At the ML-r2SCAN level, Zr2Cu3Pd24Au9 in R-3 shows an interband ε<sub>2</sub> at 0.75 eV of 61.
At the ML-r2SCAN level, LaCu16Ni10Pt12 in I-43m shows an interband ε<sub>2</sub> at 0.75 eV of 66.
At the ML-r2SCAN level, Mg<sub>2</sub>Ir<sub>5</sub>NiCr<sub>2</sub> in Fmmm, no. 69 shows an interband ε<sub>2</sub> at 0.75 eV of 68.
According to ML-r2SCAN, Sr2TiAlRh3 in Immm has an interband ε<sub>2</sub> at 0.75 eV of 33.1.
According to ML-r2SCAN, LaZrSi<sub>3</sub> in P6<sub>3</sub>/mmc, no. 194 has an interband ε<sub>2</sub> at 0.75 eV of 29.5.
At the ML-r2SCAN level, NaNi<sub>2</sub>Al in P6<sub>3</sub>/mmc, no. 194 shows an interband ε<sub>2</sub> at 0.75 eV of 15.8.
According to ML-r2SCAN, Sb<sub>3</sub>Zn<sub>4</sub>Se in I4/mcm, no. 140 has an interband ε<sub>2</sub> at 0.75 eV of 14.9.
At the ML-r2SCAN level, MgAg<sub>3</sub>B in R-3m, no. 166 shows an interband ε<sub>2</sub> at 0.75 eV of 53.